# ML estimates

tetragonal Zn$_{3}$Ga$_{2}$Al intermetallic in P4/mmm, #123 was studied in ML-r²SCAN, where its R(633 nm) equals 84.4 %.
orthorhombic Ca$_{4}$YMg$_{4}$Ag$_{3}$Pt in Cmcm, #63 was studied in ML-r²SCAN, where its R(633 nm) equals 73.0 %.
tetragonal Pr$_{2}$Ga$_{4}$CoNiB$_{4}$ in I4/mmm, #139 was studied in ML-r²SCAN, where its R(633 nm) equals 50.4 %.
rhombohedral Ba$_{8}$MnGa$_{4}$Ni$_{7}$ intermetallic in R3, #146 was studied in ML-r²SCAN, where its R(633 nm) equals 50.5 %.
tetragonal Sr$_{2}$Ge$_{4}$In$_{3}$P in P$\bar{4}$m2, #115 was studied in ML-r²SCAN, where its R(633 nm) equals 52.3 %.
Within ML-r²SCAN, orthorhombic FeTi$_{4}$Ag intermetallic in Pmmm, #47 is found to have a R(633 nm) of 59.3 %.
Within ML-r²SCAN, rhombohedral bismuth fluoride (Bi$_{4}$F$_{15}$) in R$\bar{3}$c, #167 is found to have a R(633 nm) of 5.0 %.
monoclinic Ti$_{3}$Ga$_{11}$Ni$_{12}$IrRu in P2$_{1}$/m, #11 was studied in ML-r²SCAN, where its R(633 nm) equals 54.9 %.